According to ML-r²SCAN, against HSE06's band edges, Ba on K's site in K2H7P3O9 (space group P-1) has an ionisation energy of the defect's deepest level with respect to the closer band edge of 2.07 eV.
At the ML-r²SCAN, against HSE06's band edges level, a germanium substitutional on silver (GeAg) in SrAg₂TiS₄ (space group I222, No. 23) shows an ionisation energy of the defect's deepest level with respect to the closer band edge of 0.332 eV.
According to ML-r²SCAN, against HSE06's band edges, the bromine interstitial (Brᵢ) in Ba₂GaNbO₆ (space group Fm3̄m, No. 225) has an ionisation energy of the defect's deepest level with respect to the closer band edge of 2.15 eV.
At the ML-r²SCAN, against HSE06's band edges level, N on Se's site in Cu2CdGeSe2S2 (space group C2) shows an ionisation energy of the defect's deepest level with respect to the closer band edge of 0.294 eV.